According to ML-r2SCAN, Y16Ge2As4PtS9 [C2/m] has a predicted bandgap of 0.00 eV.
According to ML-r2SCAN, Y2In2Ge3 [C2/m] has a predicted bandgap of 0.00 eV.